# Neural-network predictions for known or invented materials (not simulated directly)

monoclinic PdH₆C₄O₄ (space group No. 11), C monovacancy / ML-r²SCAN with HSE06 band edges (remark: further charges may be stable) / transition level above valence band (+1/0): 0.22 eV
SrSnO₃/SrHfₓSn₁₋ₓO₃ (x = 0.5) interface (substrate: PbTiO₃(001)) / an ML model of a dielectric-dependent hybrid + spin-orbit coupling (remark: this method failed a lab check) / electron barrier from the first layer into the second: 2.44 eV
Co2Mn4O11 (space group C2/c) / ML-r²SCAN+U and HSE06 / static dielectric constant: 15.5
La2Zn3GaFe9Ru (space group P21/m) / ML-r2SCAN (remark: without LO-TO splitting) / highest zone-center phonon frequency: 316 cm⁻¹
orthorhombic CuF₂ (space group No. 60), (110) slab / ML-r2SCAN / ionization potential: 7.29 eV
orthorhombic Zn₂CoSc (space group No. 63), (110) slab / ML-r2SCAN / surface energy: 1.39 J/m²
C (space group P63/mmc), dilute Co solute / ML-r²SCAN+rVV10 / heat of solution from its element: 5.32 eV
monoclinic Bi₃LuO₆ (space group No. 14) / ML-r2SCAN / formation energy: -1.89 eV per atom
bcc W(110) contact to tetragonal Bi₂OS₂(001) / ML-r²SCAN+rVV10 with HSE06 band edges (remark: this method failed a lab check) / electron barrier: -0.38 eV
Im-3m V(110) on R-3m SrCN2(01-12) / ML-r²SCAN+rVV10 (remark: this method failed a lab check) / work of separation: 1.33 J/m²
In₀.₆₂₅Ga₀.₃₇₅P₀.₈₇₅Sb₀.₁₂₅/HgₓMg₁₋ₓS (x = 0.5625) interface (substrate: Cd₀.₆₂₅Mg₀.₃₇₅S(110)) / ML-HSE06 + spin-orbit coupling (remark: this method failed a lab check) / hole barrier from the first layer into the second: 1.08 eV
monoclinic Hg₂Ge₂AsP₃ (space group No. 5), Li substituting for Hg / ML-r²SCAN with HSE06 band edges (remark: further charges may be stable) / transition level above valence band (0/-1): 0.00 eV
trigonal BiMg₂CaP (space group No. 156) / ML-r²SCAN+rVV10 / hole mass: 0.40 m_e
Na3Ge3N5 (space group P-1) / ML-HSE06 / formation energy: -0.20 eV per atom
orthorhombic Sc₃As (space group No. 62) / ML-r2SCAN / bulk modulus: 77 GPa
monoclinic ordered Ba₂Ga₀.₅In₀.₅ (space group No. 15) / ML-HSE06 / estimated band gap: 0.00 eV